Estimates, from a fitted model

# ML-estimated band gap [eV]; ML-estimated formation enthalpy [eV/atom]; ML-estimated incompressibility [GPa]
SiCd₃Te₂Cl₆ | 3.31, -1.10, 23.9
Cu₃IBi₆O₁₀ | 1.84, -1.10, 50.0
La₂NbVS₈ | 1.36, -1.57, 57
LaOBiS1.6Te0.4 (P4/nmm) | 0.64, -1.83, 60
MnAg₂GeS₄ | 2.35, -0.51, 59
Cs₃La₂F₉ | 9.26, -3.81, 30.4
InBi₂Sb₂Se₆I₃ | 1.25, -0.37, 24.4
TlGaTe₀.₄S₁.₆ | 2.14, -0.64, 32.0